Estimated by a model fitted to DFT

Crystal & Space group & Case & Functional & Remark & Result \\
\hline
c-In$_2$O$_3$ & - & F–Ga defect pair (F$_{O}$–Ga$_{O}$) & ML-predicted HSE & shallow levels aren't counted & trap level E$_t$ − E$_v$ (2+/+) 1.81 eV \\
wurtzite BeO & - & As–K defect pair (As$_{Be}$–K$_{i}$) & ML-predicted HSE & shallow levels aren't counted & trap level E$_t$ − E$_v$ (4+/3+) 1.75 eV \\
tetragonal SrTiO$_3$ & I4/mcm & Zn–vacancy defect pair (Zn$_{Sr}$–V$_{O}$) & estimated HSE & shallow levels aren't counted & trap level E$_t$ − E$_v$ (2+/0) 3.25 eV \\
MgO & Fm$\bar{3}$m & Ti–Be defect pair (Ti$_{Mg}$–Be$_{i}$) & estimated HSE & shallow levels aren't counted & trap level E$_t$ − E$_v$ (3+/2+) 3.44 eV \\
rutile GeO$_2$ & P4$_2$/mnm & In–Nb defect pair (In$_{Ge}$–Nb$_{Ge}$) & ML-estimated HSE & shallow levels aren't counted & trap level E$_t$ − E$_v$ (+/0) 0.04 eV \\
3C-SiC & F-43m & Al on C's site next to B on Si's site & ML-HSE & shallow levels aren't counted & trap level E$_t$ − E$_v$ (+/0) 0.89 eV \\
alpha-Al$_2$O$_3$ & R$\bar{3}$c & Na–S defect pair (Na$_{Al}$–S$_{O}$) & surrogate HSE & shallow levels aren't counted & trap level E$_t$ − E$_v$ (5+/4+) 0.02 eV \\
C & Fd-3m & Cl on C's site next to O on C's site & surrogate HSE & shallow levels aren't counted & trap level E$_t$ − E$_v$ (+/0) 3.56 eV \\
InGaZnO$_4$ & P2/m & Re–O defect pair (Re$_{Zn}$–O$_{i}$), long-range-ordered alloy & surrogate HSE & shallow levels aren't counted & trap level E$_t$ − E$_v$ (2+/+) 1.78 eV \\
2H-WSe$_2$ & - & Al–Al defect pair (Al$_{W}$–Al$_{W}$) & surrogate HSE & shallow levels aren't counted & trap level E$_t$ − E$_v$ (2−/3−) 0.95 eV \\
hexagonal La$_2$O$_3$ & - & As–vacancy defect pair (As$_{La}$–V$_{La}$) & ML-estimated HSE & shallow levels aren't counted & trap level E$_t$ − E$_v$ (+/−) 1.29 eV \\
monoclinic HfO2 & P21/c & La on Hf's site next to Re on Hf's site & estimated HSE & shallow levels aren't counted & trap level E$_t$ − E$_v$ (0/−) 3.92 eV \\